A machine-learned model estimated all of the following values to approximate the stated functional; they are not calculations or measurements. Some random noise has been added.

The ML-predicted HSE06 value of the binding energy of the complex for neutral pair from neutral constituents (> 0 is attractive) for a vacancy of Si next to interstitial Fe in 4H-SiC (P63mc) is 7.9 eV.
Question: For a Ni interstitial defect complexed with a Cl interstitial defect in alpha-GaN, what is the pairing energy (neutral defects, positive = bound) in ML-predicted HSE06? Answer: about 2.5 eV.
Result for the vacancy-dopant cluster Bi4V in diamond cubic Si (Fd$\bar{3}$m, #227) after capturing W at an interstitial site, ML-predicted HSE06 level, interstitial binding energy (relative to the existing neutral cluster and a distant neutral interstitial, positive if bound): 0.46 eV.
System: the complex formed when an extra Ti atom between lattice sites joins a vacancy whose nearest neighbours include three C in diamond cubic Si (Fd-3m); functional: ML-predicted HSE06; interstitial trapping energy (energy before capture minus energy after, neutral charge states throughout): 4.6 eV.
Density functional theory with ML-predicted HSE06 puts the Eb for neutral defects (positive means attraction) for a Mn–vacancy defect pair (MnGe–VGe) in zincblende SiGe (ordered alloy) at 0.5 eV.
In the case of the C_i defect at the buried interface of HfRh₃-covered Si (110) (remark: an idealized interface), the segregation energy (energy change on moving the dopant from inside the semiconductor to its most stable interface site) from ML-predicted r2SCAN is about -1.7 eV.
For the Sb2S2V complex in diamond cubic Si (Fd-3m), the overall cluster binding energy (all species neutral, positive when more stable than the fully separated parts) expected from ML-predicted HSE06 is 8.4 eV.
The ML-predicted r2SCAN prediction for the interface segregation energy (lowest-energy interface site minus semiconductor bulk site) of Sb occupying one Ge site at the buried interface of Lu₃Si₅-covered Ge (111) (remark: an idealized interface) is -1.7 eV.
When substitutional B at the interface that SiGe (001) forms with NbSi₂ (remark: an idealized interface) is treated with ML-predicted r2SCAN, the best-site segregation energy is -0.4 eV.
The predicted dopant segregation energy for a single Hf interstitial at an interface site in the NbGe₂/Si (001) stack (remark: an idealized interface), using ML-predicted r2SCAN, is -3.1 eV.
The ML-predicted HSE06 pair binding energy for neutral defects (positive = bound) for the H-N pair (H_Si–N_Ge) in zinc blende SiGe (#216, an ordered alloy) is 2.3 eV.
